Neural-network predictions for known or invented materials:

At the ML-r²SCAN level, ScCu deposited on AlAs(110) shows an interface energy of -0.5 J/m².
According to an ML model of the study of adsorption in HSE06+D4 (starting from r2SCAN's structures), the (310) face of CuHf₂Ge₂ (#12) has an energy change on oxygen adsorption using the HSE06 hybrid functional with Grimme's D4 dispersion of -2.4 eV.
At the ML-r2SCAN+rVV10 level, a CoSi₂(110) (Fm3̄m)/ZnSiN₂(010) (Pna2₁) junction (remark: this method failed a lab check) shows a work of separation (WoS) of 2.3 J/m².
According to ML-r2SCAN and r2SCAN+rVV10, Ca₂NI (#166) has a high-frequency dielectric constant of 5.1.
According to ML-r2SCAN+rVV10, SbBSeTe₃ (#2) has an estimated E_gap of 0.4 eV.
At the ML-r2SCAN+rVV10 level, a MnTe(112̄0) (P6₃/mmc)/LiF(100) (Fm3̄m) junction (remark: this method failed a lab check) shows a work of separation (WoS) of 0.2 J/m².
According to ML-r²SCAN, In in Ir at 800 K has a grain-boundary segregation free energy ΔG_seg of -0.8 eV.
According to ML-r²SCAN, K2AgYF6 (Fm-3m) has a G of 11 GPa.
According to ML-r2SCAN on a learned potential's paths, F migration by the interstitial mechanism in CoGa8Sn7F40 (C2) (charge: -1, path: the easiest) has a migration barrier of 0.4 eV.
At the ML-r²SCAN level, C₃YRh₂O₉ (#139) shows an incompressibility of 143 GPa.
At the ML-r²SCAN level, AlNiTh (#189) shows an incompressibility of 110 GPa.
At the ML-r²SCAN level, MgGeAsP (I212121) (at 300 K) shows a lattice thermal conductivity κ_pure of isotopically pure material of 15 W/(m K).
At the ML-r2SCAN+rVV10 with HSE06 band edges level, I41/a BaWO4(101) on I-42d AgInSe2(110), fit 2 shows a valence band step from AgInSe₂ to BaWO₄ of -2.5 eV.
According to ML-r²SCAN, GeSi₂N₄ (#164) has an incompressibility of 123 GPa.
At the ML-r2SCAN+rVV10 level, Bi₂La₄N (#139) shows a G of 30 GPa.
At the ML-HSE level, a substitutional carbon impurity at the selenium site in SiSeS (#14) (remark: further charges may be stable) shows a (0/1−) CTL above the VBM of 1.7 eV.
According to ML-r2SCAN+rVV10, amorphous Ga₁₈Ge₂₅S₂₀Te₃₇ (remark: a learned potential made the glass) has a density ρ of 4.8 g/cm³.
At the ML-HSE level, CoCrS₂O₈ (#2) shows an enthalpy of formation of -1.6 eV atom⁻¹.
According to ML-r2SCAN+U, Co8Cu8O3F21 (C2) has an enthalpy of formation of -1.7 eV atom⁻¹.
At the ML-r²SCAN level, (Sn,Mg)O_x-inserted amorphous SiO₂/HfO₂ (inserted cations: 75% Sn, 25% Mg) (remark: a learned potential made the glass; this method failed a lab check; the HfO2 is largely crystalline) shows a ΔVt of -0.10 V.
At the ML-HSE level, a substitutional vanadium impurity at the yttrium site in ZnYAsO (#129) (remark: further charges may be stable) shows a (0/1−) CTL above the VBM of 0.6 eV.
At the ML-r2SCAN+rVV10 level, a Nb₃Si(110) (P4₂/n)/CuAl(112̄) (C2/m) junction (remark: this method failed a lab check) shows a work of separation (WoS) of 3.9 J/m².
According to ML-r²SCAN, the (21-30) surface of HfAuRh (P-62m) has a *CO adsorption energy ΔE from r2SCAN of -1.9 eV.
At the ML model of the study of a defect (r2SCAN, against HSE06's band edges) level, interstitial Zn in MgCdGe2As4 (I-4) (remark: further charges may be stable) shows a ΔE_f of the defect at midgap under optimal growth conditions for its formation of 2.0 eV.